ML estimates for possibly hypothetical materials

| Compound | Symmetry | Case | Functional | Surface energy [J/m2] |
|---|---|---|---|---|
| Lu3AsSe3 | I4132 | (111) facet | ML-r2SCAN+rVV10 | 1.0 |
| Fe3Co2Rh | P4/mmm | (102) facet | ML-r²SCAN | 2.6 |
| NaBaH3 | Pm-3m | (110) facet | ML-r²SCAN | 0.5 |
| W3O | P312 | (11-22) surface | ML-r²SCAN | 2.3 |